Surrogate-model predictions

HfO2 [Pca21], Te_O substitution paired with a manganese atom at an interstitial site | ML-HSE06 | binding energy (positive if they attract) (Te_O(+2) + Mn_i(+3) → Te_O–Mn_i(+5)) -0.36 eV
monoclinic ZrO2, Co at an interstitial site next to substitutional Ge on the Zr site | ML-estimated HSE06 | energy released by the reaction Ge_Zr(-2) + Co_i(+1) → Ge_Zr–Co_i(-1) 1 eV
wurtzite AlN, Sn substituting for Al beside Ag at an Al site | surrogate HSE06 | binding energy for E_F pinned at mid-gap 1.09 eV
4H-SiC, Te_C-H_i complex | ML-estimated HSE06 (remark: shallow levels aren't counted) | ε(+3/+1) − E_V 0.63 eV
β-Si3N4, Ga_N substitutional defect as a nearest neighbour of Be substituting for Si | ML-HSE06 (remark: shallow levels aren't counted) | ε(+4/+3) above the valence band maximum 0.23 eV
θ-Al2O3 [C2/m], nearest-neighbor pair of Si in place of one Al atom and Cl substituting for O | ML-estimated HSE06 | binding energy of the 0 complex 1.59 eV
zinc blende GaP, In substitutional on Ga paired with the vanadium interstitial | ML-predicted hybrid DFT (HSE06) (remark: shallow levels aren't counted) | trap level Et − Ev (0/1+) 1.67 eV
GaN [P63mc], Cd migration by the vacancy mechanism, wurtzite, on Ga's site, paired with a vacancy of Ga, charge -4 | surrogate HSE06 | migration barrier 2.25 eV